Estimates for ideal, clean interfaces

We ran ML-estimated r2SCAN+rVV10 on a film of SrHg(100) on NbC(100) and found that its work of separation is 1.52 J/m².

We ran ML-estimated r2SCAN+rVV10 on R-3m CsICl2(01-12) on R-3m SrCN2(01-12) and found that its work of separation is 0.34 J/m².

We ran ML-estimated r2SCAN+rVV10 on a film of PtSi(100) on CuAl(001) and found that its work of separation is 2.95 J/m².

When Rh(111) on NiSi<sub>2</sub>(110) (fluorite type) is calculated with ML-estimated r2SCAN+rVV10 (remark: this method has passed no lab check, and failed one on pairs that react), the work of separation is 4.55 J/m².

When a film of BaSrTi<sub>2</sub>O<sub>6</sub>(100) [perovskite (110)] on Si<sub>3</sub>Ge(110) [diamond structure (100)] is calculated with ML-estimated r2SCAN+rVV10, the work of separation is 1.38 J/m².

We ran ML-estimated r2SCAN+rVV10 on a film of ScS(100) on Pt<sub>2</sub>B(10-10) and found that its work of separation is 2.3 J/m².

When Cmc21 Si2N2O(100) on R-3 ZnPtF6(01-12) is calculated with ML-estimated r2SCAN+rVV10, the work of separation is 2.54 J/m².

When a film of Mo<sub>5</sub>Si<sub>3</sub>(110) on Ni<sub>3</sub>C(01-12) is calculated with ML-estimated r2SCAN+rVV10, the work of separation is 4.82 J/m².

When Pm-3m TbMg(111) on R-3m Ba3P2O8(0001) is calculated with ML-estimated r2SCAN+rVV10 (remark: this method failed a lab check: work of separation), the work of separation is 1.17 J/m².

We ran ML-estimated r2SCAN+rVV10 on a film of Pt<sub>2</sub>Ge(10-10) on YPt<sub>2</sub>(100) and found that its work of separation is 3.62 J/m².

When Fm-3m PbSe(110) on F-43m NbRuSb(110) is calculated with ML-estimated r2SCAN+rVV10, the work of separation is 1.97 J/m².

We ran ML-estimated r2SCAN+rVV10 on Os(0001) on SrF<sub>2</sub>(111) (fluorite type) (remark: this method failed a lab check: a work of adhesion's change between two substrates) and found that its work of separation is 0.56 J/m².

We ran ML-estimated r2SCAN+rVV10 on a film of NaCl(100) on MgMoO<sub>4</sub>(110) and found that its work of separation is 0.24 J/m².

When a film of ScPt<sub>3</sub>(100) on LaCuO<sub>2</sub>(01-12) is calculated with ML-estimated r2SCAN+rVV10 (remark: this method failed a lab check: work of separation), the work of separation is 1.72 J/m².

When R-3c LaAlO3(10-14) on Pm-3m Rb3AuO(100) is calculated with ML-estimated r2SCAN+rVV10, the work of separation is 0.88 J/m².

When P6/mmm TaB2(10-11) on Fm-3m VH2(111) is calculated with ML-estimated r2SCAN+rVV10, the work of separation is 2.58 J/m².